Rough figures, taken from calculations and perturbed at random.

Going by approximate HSE06, the ΔE$_{seg}$ (GaAs bulk → interface) for an interstitial fluorine atom at the interface of Al$_{0.5}$Ga$_{0.5}$As grown on (001)-oriented GaAs (1.56×10¹⁴ atoms/cm²) should be about -0.91 eV.
The approximate r²SCAN+rVV10 with HSE06 band edges number for the valence band offset E$_{v}$(In$_{2}$Se$_{3}$-tet) − E$_{v}$(BN) of the BN/In2Se3-tet vdW heterojunction (remark: this method failed a lab check: barrier for holes) is about 1.08 eV.
In the approximate r²SCAN with HSE06 band edges description of the Zr$_{3}$Cu$_{4}$Si$_{2}$/AlN(000-1) interface (remark: this method failed its lab check), the n-type Schottky barrier is about 0.67 eV.
Our approximate r²SCAN with HSE06 band edges estimate of the n-type Schottky barrier for the ScNiGa$_{2}$/AlP(001) interface (remark: this method failed its lab check) is about 0.31 eV.
As for migration of the Sn interstitial in La$_{2}$O$_{3}$ (P-3m1, no. 164, hexagonal, q=+4), the migration energy barrier E$_{m}$ parallel to the (0 0 1) plane with approximate HSE06 comes out at about 1.68 eV.
This section concerns Be on Ga's site next to Ge on Ga's site in beta-Ga2O3 (C2/m), whose binding energy of the complex (positive if bound) for neutral defects in approximate HSE06 is about 3.71 eV.
Turning to a film of hexagonal WS$_{2}$(0001) on cubic antiperovskite Ca$_{3}$PN(110), the approximate r²SCAN+rVV10 with HSE06 band edges valence band offset E$_{v}$(WS$_{2}$) − E$_{v}$(Ca$_{3}$PN) amounts to -0.7 eV.
The predicted upper-bound migration energy E$_{m}$ parallel to the (0 1 0) plane for migration of the Ta interstitial in ZrO$_{2}$ (P2$_{1}$/c, no. 14, monoclinic, q=+5) (remark: The lowest form's or the saddle's largest moves, in the smaller cell and then in HSE06, add up to over 0.8 Å, so HSE06's value is less sure), using approximate r2SCAN, is 2.04 eV.
For a system consisting of Sb for Si in plane 4 (site 1, with 4 Si as neighbours) at a contact of amorphous Pt0.50Si0.50 on Si, sample 1, the approximate r²SCAN (VASP, relaxed, force limit: 0.015, k points: 4, spin orbit: False) ΔΦ$_{Bn}$ is -1.23 eV.
We report the approximate r²SCAN with HSE06 band edges p-type Schottky barrier for the Ca/ZnO(0001) interface (remark: this method failed its lab check) as 2.20 eV.
